Predictions of a model fitted to DFT (not simulated directly):

monoclinic Ta3HfB2As2 (Pm, no. 6) | ML-PBEsol | modulus of rigidity 141 GPa
LiScGe2O6 (Pbca) | ML-r2SCAN | electron effective mass 0.51 m₀
hexagonal tungsten rhenium rhodium nitride WRe3Rh2N9 (P6_3mc, no. 186) | ML-r2SCAN | modulus of rigidity 188 GPa
melt-quenched amorphous Ge0.54Ti0.23Ga0.19Ta0.04O1.93 | ML-r2SCAN with HSE06's shift (remark: a learned potential made the glass; this method failed a lab check) | estimated E_Tauc 4.59 eV
tetragonal yttrium nickel silicide Y5Ni2Si (I4/mcm, no. 140) | ML-r2SCAN | bulk modulus B_0 66 GPa
Y2Au contact on AlGaN2(000-1) | ML-r2SCAN | interfacial energy γ -0.01 J m⁻²
FePdTe2 (P3m1) | ML-r2SCAN+rVV10 | estimated energy gap 0.00 eV
orthorhombic Fr5At4Cl (Immm, no. 71) | ML-r2SCAN+rVV10 | effective mass of holes 2.19 m₀